Estimated by a model fitted to DFT

Q: What does ML-estimated HSE06 give for B on Al's site next to interstitial Cu in α-Al2O3 (space group R-3c) (remark: shallow levels aren't counted)?
A: The 0/-1 thermodynamic level below the CBM is 1.72 eV.